A fitted model's guesses for real and hypothetical materials:

crystal & space group & system & theory & remark & result \\
\hline
MgZnS2 & P42/mcm, tetragonal & - & ML-r²SCAN & - & effective mass of holes 1.16 m₀ \\
Zr2N2Se & P63/mmc, hexagonal & - & ML-r2SCAN+rVV10 & - & shear modulus μ 81 GPa \\
gold (001) on top of rock salt-structured zirconium carbide (001) & - & - & ML-r2SCAN+rVV10 & this method failed a lab check & work of separation 2.20 J m-2 \\
MoSc8B12O3 & P-3m1, trigonal & - & ML-r²SCAN & - & Drude plasma frequency 2.40 eV \\
In0.125Ga0.875As0.1875Sb0.8125/Ga0.125In0.875As interface, pseudomorphic on InAs(110) & - & - & ML-HSE06 with spin–orbit coupling & this method failed a lab check & conduction band step from In0.125Ga0.875As0.1875Sb0.8125 to In0.875Ga0.125As -0.68 eV \\
aluminum silicon titanium oxide glass (Si/(Al+Si+Ti) = 0.24, Ti/(Al+Si+Ti) = 0.13) & - & - & an ML model of a learned potential & - & mass density (ρ) 2.83 g/cc \\
tungsten (110) on top of rock salt-structured strontium oxide (001) & - & - & ML-r2SCAN+rVV10 with HSE06 band edges & - & n-type barrier height 1.49 eV \\
ZnCu3Ni2Ag6P5 & P-1 & - & ML-r2SCAN+rVV10 & - & ΔE_f -0.08 eV per atom \\
MgSi2C2 & R-3m, rhombohedral & point defect N_C & ML-r2SCAN with HSE06 band edges & further charges may be stable & (+1/0) level relative to the valence band maximum 1.56 eV \\
AuGaPt2Ti2(001) slab & I-42d, tetragonal & from the bulk band edges & ML-r²SCAN & - & ionization potential 4.88 eV \\
gallium antimonide/In0.1875Al0.8125As0.1875Sb0.8125 interface, pseudomorphic on GaSb(001) & - & - & ML-HSE06 with spin–orbit coupling & this method failed a lab check & valence band step from In0.1875Al0.8125As0.1875Sb0.8125 to GaSb 0.44 eV \\
trigonal BaMg2Sb2 (0001) covered by γ-Bi2MoO6 (120) & - & - & ML-r2SCAN+rVV10 with HSE06 band edges & - & valence band step from BaMg2Sb2 to Bi2MoO6 -2.97 eV \\
Au8Mg2Ca & C2/m, monoclinic & Ca vacancy diffusion, path: the easiest & ML-r2SCAN on a learned potential's paths & - & diffusion energy barrier 1.39 eV \\
Au2BaNa2 & P42/mnm, tetragonal & - & ML-r²SCAN & - & unscreened plasma frequency ω_p from the r²SCAN functional 2.24 eV \\
Zn5Rh6Hf(010) slab & Cmmm, orthorhombic & - & an ML model of the study of adsorption in HSE06+D4 (starting from r2SCAN's structures) & - & ΔE_ads of H (HSE06-D4) -0.79 eV \\
MnZnBi2O6 & C2/c, monoclinic & - & ML-r2SCAN+U, averaged at 300 K & - & direction-averaged hole mass 2.65 m₀ \\
Zn2Ir2La & I4/mmm, tetragonal & - & ML-r²SCAN & - & incompressibility 132 GPa \\
S-In-Te glass (24 at.% In and 12 at.% Te, balance S) & - & - & ML-r2SCAN with HSE06's shift & a learned potential made the glass; this method failed a lab check & predicted band gap energy by the Tauc method 1.37 eV \\
AuCoF6(001) slab & P-1, triclinic & from the bulk band edges & ML-r2SCAN+U & - & ionization potential 9.62 eV \\
BaTi0.5Hf0.5O3/lanthanum scandate interface, pseudomorphic on Ba0.5Pb0.5SnO3(001) & - & - & an ML model of a dielectric-dependent hybrid with spin–orbit coupling & this method failed a lab check & conduction band step from BaHf0.5Ti0.5O3 to LaScO3 1.91 eV \\
In0.8125Ga0.1875As/In0.1875Ga0.8125As0.1875Sb0.8125 on In0.9375Al0.0625P(001) & - & - & ML-HSE06 with spin–orbit coupling & this method failed a lab check & conduction band step from In0.8125Ga0.1875As to In0.1875Ga0.8125As0.1875Sb0.8125 0.75 eV \\
CH3Cl3Sn & P21/c, monoclinic & - & ML-r2SCAN+rVV10 & - & average electron effective mass 0.80 m₀ \\
SnCu2Tl2S4(110) slab & Ibam, orthorhombic & - & ML-r²SCAN & - & ionization potential 4.58 eV \\
BiAg48SbAs3 & Pmm2, orthorhombic & - & ML-r²SCAN & - & ΔE_f 0.03 eV per atom \\
MgAu on zinc oxide (0001) & - & - & ML-r²SCAN & - & interfacial energy σ -2.05 J m-2 \\
AlIrW & Pnma, orthorhombic & point defect V_Ir (q = 0), Ir-rich conditions & ML-r²SCAN & - & defect formation enthalpy ΔH_f 3.23 eV \\
AuGa on gallium nitride (10-10) & - & - & ML-r²SCAN & - & interfacial energy σ 1.16 J m-2 \\
Ta26SmC27(20-1) slab & Cm, monoclinic & - & ML-r²SCAN & - & ΔE_S* (r2SCAN) -1.55 eV \\
β-Al1.25Ga0.75O3/β-In0.25Ga1.75O3 on β-Al0.5Ga1.5O3(001) & - & - & an ML model of a dielectric-dependent hybrid with spin–orbit coupling & this method failed a lab check & conduction band step from β-Al1.25Ga0.75O3 to β-In0.25Ga1.75O3 -1.35 eV \\
PbB16N16 & R3m, rhombohedral & - & ML-r²SCAN & - & incompressibility 143 GPa \\
LiInO2 & R-3m & (01-12) surface & ML-RPBE & - & RPBE adsorption energy of OH 1.24 eV \\
AlGaTbNdO6(011) slab & P-1, triclinic & - & ML-r²SCAN & - & specific surface energy 1.62 J m-2 \\